Surrogate-model predictions (not first-principles results)

According to ML-DD-RSH-CAM, Co_Be in BeMo2O7 (P2_1, no. 4) (remark: further charges may be stable) has a (+/0) donor level below the conduction band of 3.4 eV. At the ML-r2SCAN with HSE06 band edges level, Ni on Sr's site in SrZnO2 (P3121) (remark: further charges may be stable) shows a (+/0) donor level below the conduction band of 2.9 eV. At the ML-r2SCAN+rVV10 with HSE06 band edges level, S_P in P4Sr3 (Fdd2, no. 43) (remark: further charges may be stable) shows a (+/0) donor level below the conduction band of 0.9 eV. At the ML-DD-RSH-CAM level, Fe_Li in Li8N2Se (I4_1md, no. 109) (remark: further charges may be stable) shows a (+/0) donor level below the conduction band of 1.4 eV. According to ML-DFT-HSE06, Al_Be in chalcopyrite BeGeP2 (remark: further charges may be stable) has a (+/0) donor level below the conduction band of 0.1 eV. At the ML-DFT-HSE06 level, La_Sr in As4Mg5Sr (P-3m1, no. 164) (remark: further charges may be stable) shows a (+/0) donor level below the conduction band of 0.0 eV. According to ML-r2SCAN with HSE06 band edges, P_Si in CaSiSr (Pnma, no. 62) (remark: further charges may be stable) has a (+/0) donor level below the conduction band of 0.0 eV. According to ML-DFT-HSE06, Br on Te's site in CdTe (F-43m) (remark: further charges may be stable) has a (+/0) donor level below the conduction band of 0.0 eV. At the ML-r2SCAN with HSE06 band edges level, W_Sb in Li3O4Sb (P2/c, no. 13) (remark: further charges may be stable) shows a (+/0) donor level below the conduction band of 1.3 eV. According to ML-r2SCAN with HSE06 band edges, F_O in Ac2MoO6 (P2_12_12_1, no. 19) (remark: further charges may be stable) has a (+/0) donor level below the conduction band of 1.0 eV. At the ML-DFT-HSE06 level, N_O in In2O4Zn (Fd-3m, no. 227) (remark: further charges may be stable) shows a (+/0) donor level below the conduction band of 1.8 eV. According to ML-DD-RSH-CAM, Va_Se in Cu3NbSe4 (P-43m, no. 215) (remark: further charges may be stable) has a (+/0) donor level below the conduction band of 1.4 eV. At the ML-DD-RSH-CAM level, Mo_As in As2BaCa2 (P-3m1, no. 164) (remark: further charges may be stable) shows a (+/0) donor level below the conduction band of 1.4 eV. At the ML-r2SCAN+rVV10 with HSE06 band edges level, Si_Al in Al2As4Ba2Mg (C2/m, no. 12) (remark: further charges may be stable) shows a (+/0) donor level below the conduction band of 0.0 eV. At the ML-r2SCAN with HSE06 band edges level, Sr_Ag in Ag2CdO2S2Si (C2, no. 5) (remark: further charges may be stable) shows a (+/0) donor level below the conduction band of 0.0 eV. According to ML-DFT-HSE06, O_F in BaCF2MgO3 (P6_3/m, no. 176) (remark: further charges may be stable) has a (+/0) donor level below the conduction band of 6.9 eV.